Machine-learning estimates (not calculations).

When PbTiO3/LaInO3 on KTaO3(001) is calculated with an ML model of a dielectric-dependent hybrid + SOC (remark: this method failed a lab check), the conduction band offset of LaInO3 with respect to PbTiO3 is 1.68 eV.